Machine-learning estimates, not calculations

{"formula": "hexagonal La2O3", "sg": "P-3m1", "case": "Nb on La's site next to Sr on La's site", "xc": "surrogate HSE06", "fixed-charge binding energy for Nb_La(0) + Sr_La(-1) → Nb_La–Sr_La(-1) [eV]": 0.17}
{"formula": "beta-Si3N4", "case": "substitutional C on the N site as a nearest neighbour of S on the N sublattice", "xc": "ML-HSE06", "remark": "shallow levels aren't counted", "energy of the +1/0 transition above the valence band top [eV]": 1.36}
{"formula": "BN", "sg": "P63/mmc", "case": "Br migration by the interstitial mechanism, hexagonal, charge +3", "xc": "ML-predicted HSE06", "migration energy [eV]": 0.68}
{"formula": "fluorite CaF2", "case": "Si atom at an interstitial site, q = +4", "xc": "estimated r2SCAN", "migration energy [eV]": 2.45}
{"formula": "tungstenite (WS2)", "sg": "P63/mmc", "case": "complex of fluorine substituting for sulfur and niobium on the tungsten site", "xc": "ML-estimated HSE06", "remark": "shallow levels aren't counted", "transition level for 0/-1 relative to the VBM [eV]": 1.24}
{"formula": "wurtzite BeO", "case": "nearest-neighbor pair of a Ni_i interstitial and C substituting for Be", "xc": "ML-HSE06", "remark": "shallow levels aren't counted", "energy of the -2/-3 transition below the conduction band bottom [eV]": 1.4}
{"formula": "SiC", "case": "Zr on C moving with a neighbouring V_C, q = +1, 4H", "xc": "estimated HSE06", "migration energy [eV]": 6.01}
{"formula": "YOF", "sg": "R-3m", "case": "B_Y-V_Y pair, q = -3, rhombohedral", "xc": "ML-r2SCAN", "migration enthalpy [eV]": 2.35}
{"formula": "HfO2", "case": "+3 state of Br interstitial, polar orthorhombic", "xc": "surrogate r2SCAN", "energy barrier for diffusion (excluding formation) [eV]": 1.67}
{"formula": "ZnSe", "sg": "F-43m", "case": "La migration by the interstitial mechanism, zinc-blende, charge +3", "xc": "ML-estimated HSE06", "migration barrier [eV]": 1.47}
{"formula": "diamond-cubic Ge", "case": "Bi_Ge-Cl_i complex", "xc": "surrogate HSE06", "binding energy for all-neutral constituents [eV]": 0.41}
{"formula": "rhombohedral LaAlO3", "case": "N on O's site next to Re on La's site", "xc": "surrogate HSE06", "binding energy (positive if they attract) (Fermi level at the conduction band's bottom) [eV]": 0.2}
{"formula": "Ga2O3", "sg": "C2/m", "case": "Br substituting O and migrating via a O vacancy in charge state +3, β-phase", "xc": "surrogate HSE06", "long-range migration barrier [eV]": 2.08}
{"formula": "zinc-blende GaP", "case": "complex of substitutional C on the P sublattice and interstitial H", "xc": "ML-estimated HSE06", "binding energy for all-neutral constituents [eV]": 3.13}
{"formula": "AlN", "sg": "P63mc", "case": "S in interstitial configuration carrying total charge +2, wurtzite", "xc": "ML-estimated HSE06", "migration barrier [eV]": 1.71}
{"formula": "GaN", "sg": "P63mc", "case": "migration of interstitial rhenium, wurtzite, charge 0", "xc": "ML-estimated r2SCAN", "migration barrier [eV]": 1.22}
{"formula": "ZrO2", "sg": "P42/nmc", "case": "Co migration by the interstitial mechanism, tetragonal, charge 0", "xc": "estimated HSE06", "migration energy [eV]": 1.59}
{"formula": "θ-Al2O3", "sg": "C2/m", "case": "In on Al's site next to interstitial Cu", "xc": "ML-predicted HSE06", "remark": "shallow levels aren't counted", "transition level for +2/+1 relative to the VBM [eV]": 2.12}
{"formula": "SiO2", "sg": "P3221", "case": "interstitial Cu atom, q = +2, α-quartz", "xc": "ML-predicted r2SCAN", "activation energy for migration [eV]": 0.12}
{"formula": "C", "sg": "Fd-3m", "case": "complex of interstitial Be and the Li_i defect at nearest-neighbour separation", "xc": "surrogate HSE06", "binding energy (positive if they attract) (Fermi level at the valence band's top) [eV]": -0.52}
{"formula": "2H-MoS2", "case": "first-neighbour pair formed by a single F atom replacing S and Al substituting for Mo", "xc": "estimated HSE06", "remark": "shallow levels aren't counted", "transition level above valence band (0/-1) [eV]": 0}
{"formula": "Hf0.5Zr0.5O2 in hafnia's polar orthorhombic form, with Hf and Zr in alternate (001) planes", "case": "Si on Hf's site next to Te on O's site", "xc": "ML-predicted HSE06", "remark": "shallow levels aren't counted", "ε(+6/+4) referenced to the valence band edge [eV]": 0.99}
{"formula": "silicon", "case": "single Bi atom replacing Si next to a single Na interstitial", "xc": "ML-predicted HSE06", "binding energy in the neutral charge state [eV]": 0.18}
{"formula": "zinc-blende ZnS", "case": "first-neighbour pair formed by a vacancy on the S sublattice and the Ni interstitial", "xc": "ML-HSE06", "remark": "shallow levels aren't counted", "transition level above valence band (+3/+2) [eV]": 0.19}
{"formula": "zinc-blende InP", "case": "nearest-neighbor pair of a C interstitial and Ca substituting for In", "xc": "ML-estimated HSE06", "binding energy for all-neutral constituents [eV]": 1.46}
{"formula": "zinc-blende GaAs", "sg": "F-43m", "case": "Cl on As's site next to Si on Ga's site", "xc": "ML-predicted HSE06", "binding energy for Cl_As(0) + Si_Ga(+1) + 2 e⁻ → Cl_As–Si_Ga(-1) [eV]": 0.59}
{"formula": "zinc-blende SiGe", "sg": "F-43m", "case": "Be at a site normally held by Si as a nearest neighbour of La at a site normally held by Ge, an ordered alloy", "xc": "surrogate HSE06", "fixed-charge binding energy (q = +1) [eV]": 1.6}
{"formula": "bixbyite In2O3", "case": "Pt interstitial carrying total charge 0", "xc": "ML-HSE06", "migration enthalpy [eV]": 1.38}
{"formula": "ZnO", "sg": "P63mc", "case": "Bi_i [+5], wurtzite", "xc": "ML-predicted r2SCAN", "long-range migration barrier [eV]": 1.84}
{"formula": "zinc-blende AlAs", "case": "nearest-neighbour pair of Li occupying one Al site and Mn at an interstitial site", "xc": "surrogate HSE06", "remark": "shallow levels aren't counted", "E(0/-1) − E_VBM [eV]": 1.2}
{"formula": "InGaZnO4", "sg": "P2/m", "case": "substitutional Hf on the Zn site with Ta at a site normally held by In as its nearest neighbour, an ordered alloy", "xc": "ML-HSE06", "binding energy for all-neutral constituents [eV]": -0.82}
{"formula": "sinoite (Si2N2O)", "case": "interstitial C atom next to Nb substituting for Si", "xc": "ML-predicted HSE06", "binding energy (positive if they attract) (between neutral defects) [eV]": 1.27}